ML-r2SCAN with HSE06 band edges gives F on O's site in SrBi2Ta2O9 (Cmc21) (remark: further charges may be stable) a transition level above valence band (+1/0) of 3.9 eV.
ML-DFT-HSE06 gives Va_H in monoclinic B8 H8 O2 (P2₁/c, No. 14) (remark: further charges may be stable) a transition level above valence band (+1/0) of 2.1 eV.
ML-DFT-HSE06 predicts that Hᵢ in orthorhombic Al1 N1 O2 Zn2 (Cmc2₁, No. 36) (remark: further charges may be stable) has a transition level above valence band (+1/0) of 3.3 eV.
ML-DFT-HSE06 predicts that Cr on In's site in In2AsP (P-4m2) (remark: further charges may be stable) has a transition level above valence band (+1/0) of 0.1 eV.
ML-DFT-HSE06 predicts that Pd_Zn in orthorhombic O5 Pd1 Ra2 Zn1 (Cmc2₁, No. 36) (remark: further charges may be stable) has a transition level above valence band (+1/0) of 1.3 eV.
ML-r2SCAN+rVV10 with HSE06 band edges predicts that Al_Zn in orthorhombic Mg1 Se2 Zn1 (Pna2₁, No. 33) (remark: further charges may be stable) has a transition level above valence band (+1/0) of 3.1 eV.
ML-DD-RSH-CAM predicts that Nb_Ti in rhombohedral O3 Ti1 Zn1 (R3̄, No. 148) (remark: further charges may be stable) has a transition level above valence band (+1/0) of 4.6 eV.
ML-DFT-HSE06 gives Cd on Te's site in CdTe (F-43m) (remark: further charges may be stable) a transition level above valence band (+1/0) of 1.1 eV.
ML-r2SCAN with HSE06 band edges predicts that Fe on Zn's site in Mg2ZnSe2S (Cmc21) (remark: further charges may be stable) has a transition level above valence band (+1/0) of 1.1 eV.
ML-r2SCAN with HSE06 band edges predicts that Y_Cd in tetragonal Cd1 Ge1 P2 (I4̄2d, No. 122) (remark: further charges may be stable) has a transition level above valence band (+1/0) of 1.6 eV.
ML-r2SCAN with HSE06 band edges gives Cl_S in tetragonal chalcocite (Cu₂S) (remark: further charges may be stable) a transition level above valence band (+1/0) of 1.7 eV.
ML-DD-RSH-CAM predicts that interstitial H in LiRhP2O7 (P21) (remark: further charges may be stable) has a transition level above valence band (+1/0) of 3.8 eV.
ML-DFT-HSE06 predicts that Si on Al's site in K3AlAs2 (P-1) (remark: further charges may be stable) has a transition level above valence band (+1/0) of 1.1 eV.
ML-r2SCAN with HSE06 band edges predicts that a Dy substitutional on Ru in monoclinic Lu$_2$O$_5$Ru (C2/c, No. 15) (remark: further charges may be stable; 4f levels left out) has a transition level above valence band (+1/0) of 0.5 eV.
ML-DFT-HSE06 predicts that O on La's site in La15GdO24 (C2) (remark: further charges may be stable) has a transition level above valence band (+1/0) of 1.2 eV.
ML-r2SCAN with HSE06 band edges predicts that N_O in monoclinic Ca4 O5 Sr1 (C2/m, No. 12) (remark: further charges may be stable) has a transition level above valence band (+1/0) of 1.1 eV.
ML-DFT-HSE06 gives Pm_Sr in orthorhombic As3 In1 Sr3 (Cmce, No. 64) (remark: further charges may be stable; 4f levels left out) a transition level above valence band (+1/0) of 1.3 eV.
ML-r2SCAN with HSE06 band edges gives Al_Mg in monoclinic Cd1 Mg5 O6 (C2/m, No. 12) (remark: further charges may be stable) a transition level above valence band (+1/0) of 4.6 eV.
ML-DD-RSH-CAM gives N on S's site in Ba2BiInS5 (Cmc21) (remark: further charges may be stable) a transition level above valence band (+1/0) of 0.5 eV.
ML-DD-RSH-CAM gives Cl_O in monoclinic Mg1 O6 P2 (C2/c, No. 15) (remark: further charges may be stable) a transition level above valence band (+1/0) of 6.9 eV.
ML-r2SCAN+rVV10 with HSE06 band edges gives La_Cd in monoclinic Be4 Ca9 Cd3 Te16 (P2₁, No. 4) (remark: further charges may be stable) a transition level above valence band (+1/0) of 2.0 eV.
ML-DFT-HSE06 gives Cl_O in orthorhombic Ag2 Ge1 O3 (P2₁2₁2₁, No. 19) (remark: further charges may be stable) a transition level above valence band (+1/0) of 1.2 eV.
ML-DFT-HSE06 predicts that O vacancy in Cs3Ca2Y3Mo6O26 (P-1) (remark: further charges may be stable) has a transition level above valence band (+1/0) of 4.3 eV.
ML-DFT-HSE06 predicts that C on N's site in GaAlN2 (P3m1) (remark: further charges may be stable) has a transition level above valence band (+1/0) of 0.5 eV.
ML-r2SCAN with HSE06 band edges predicts that interstitial Ti in HfTiO4 (Amm2) (remark: further charges may be stable) has a transition level above valence band (+1/0) of 3.9 eV.
ML-DFT-HSE06 predicts that P_Sn in hexagonal S2 Sn1 (P6₃mc, No. 186) (remark: further charges may be stable) has a transition level above valence band (+1/0) of 1.6 eV.
ML-DFT-HSE06 predicts that Te on Cd's site in Cd7ZnTe8 (F-43m) (remark: further charges may be stable) has a transition level above valence band (+1/0) of 0.5 eV.
ML-DFT-HSE06 predicts that Si on Ga's site in Mg5Ga6O14 (P21/c) (remark: further charges may be stable) has a transition level above valence band (+1/0) of 4.7 eV.
ML-r2SCAN with HSE06 band edges predicts that Hf_Ta in orthorhombic La2 O9 Sr1 Ta2 (Cmc2₁, No. 36) (remark: further charges may be stable) has a transition level above valence band (+1/0) of 0.6 eV.
ML-r2SCAN with HSE06 band edges predicts that Co_Fe in monoclinic Fe1 S2 Sr1 (P2₁/c, No. 14) (remark: further charges may be stable) has a transition level above valence band (+1/0) of 0.5 eV.
ML-r2SCAN+rVV10 with HSE06 band edges gives Va_C in monoclinic C₆H₇N₃O₂ (P2₁/c, No. 14) (remark: further charges may be stable) a transition level above valence band (+1/0) of 0.2 eV.
ML-DFT-HSE06 predicts that F on O's site in Be6SnO8 (Fm-3m) (remark: further charges may be stable) has a transition level above valence band (+1/0) of 4.8 eV.